| crystal | theory | remark | energy of formation ΔEf [eV/atom] |
|---|---|---|---|
| amorphous Si76K24 oxynitride with 58% N | ML-r²SCAN+rVV10 | a learned potential made the glass | -1.75 |